Every entry in this file is a machine-learned estimate of what the listed functional would return, not a calculated or measured result. Some random noise has been added.

The ML-predicted r2SCAN interface segregation energy (referenced to the dopant inside the semiconductor, negative if the best interface site attracts it) for one nickel atom in an interstitial position at the Ge(100) face beneath a layer of GdSi₂ (remark: an idealized interface) is -2.9 eV.
When the NiAl(110)/Ta-terminated CuAl2-structured Ta₂B(001) junction incorporating zirconium at a dose of 3.7e14 cm^-2 (remark: not checked against measurements) is treated with ML-predicted r2SCAN, the relaxed interfacial work of separation is 2.0 J m-2.
In the ML-predicted HSE06 description of the As-Si pair (As$_\text{O}$–Si$_\text{Hf}$) in o-HfO$_2$ (Pca2$_1$, orthorhombic), the E$_{bind}$ for neutral pair from neutral constituents (energy released on pairing) is 1.7 eV.
The Eb for neutral defects (> 0 is attractive) for the lithium–gold complex (Li_{i}–Au_{i}) in hexagonal lanthanum(III) oxide (P-3m1), according to ML-predicted HSE06, is 4.2 eV.
Q: What is the ML-predicted HSE06 association energy (positive = bound) for neutral pair from neutral constituents for a H atom occupying a S lattice site paired with Cl at an interstitial site (H_{S}–Cl_{i}) in 2H-WS2? A: 3.5 eV.
Within the ML-predicted HSE06 approximation, the pair binding energy (positive if bound) for neutral pair from neutral constituents for Cu on Zn's site next to Sc on Zn's site in ZnTe (F-43m) takes the value about 1.9 eV.
According to ML-predicted HSE06, the complex binding energy (neutral defects, isolated defects minus complex) for H on O's site next to interstitial vanadium in ZrSiO4 (I41/amd) equals 1.55 eV.
According to ML-predicted r2SCAN, the interfacial segregation energy for substitutional antimony on the Ge site at the interface that Ge(100) forms with Bi (remark: an idealized interface) equals -1.1 eV.
With exchange and correlation described by ML-predicted r2SCAN, the relaxed interfacial work of separation for an interface holding an amount of chlorine equivalent to 2/3 ML between Pd(111) and rutile-structured OsO₂(110) (remark: not checked against measurements) is about 1.45 J m-2.
For interstitial chlorine at the Si(110) face beneath a layer of RuO₂ (rutile type) (remark: an idealized interface), the bulk-to-interface segregation energy at the ML-predicted r2SCAN level of theory is -4.60 eV.
[ML-predicted r2SCAN] The segregation energy per atom (most stable interface position minus a position inside the semiconductor) for fluorine at an interstitial site at the junction of TaGe₂ and Ge(110) (remark: an idealized interface) is -0.9 eV.
Result for the Bi-Mo pair (Bi(Se)–Mo(W)) in 2H-tungsten(IV) selenide, ML-predicted HSE06 level, association energy (neutral pair from neutral constituents, positive if bound): about 0.8 eV.
The short answer is that the ML-predicted HSE06 binding energy (positive if they attract) (between neutral defects) for substitutional Se complexed with substitutional Y in Si is about 2.9 eV.
